Rough figures, taken from calculations and perturbed at random

approximate HSE06 gives the C_O-V_O pair in polar orthorhombic HfO2 a binding energy (positive if they attract) (C_O(0) + v_O(+2) → C_O–v_O(+2)) of 1.15 eV.